Rough figures, taken from calculations and perturbed at random

When a missing O atom beside a Ti atom occupying a Hf site in polar orthorhombic HfO2 is calculated with approximate HSE06, the binding energy for Ti_Hf(-1) + v_O(0) → Ti_Hf–v_O(-1) is -0.04 eV.

We ran approximate HSE06 on Ge on Al's site next to Y on Al's site in corundum (Al2O3) and found that its energy of the +1/-1 transition above the valence band top is 5.52 eV.